{"compound": "Pd2Bi5", "space_group": "C2/c, monoclinic", "system": "(101) face", "method": "ML-r2SCAN", "work function φ [eV]": 4.14}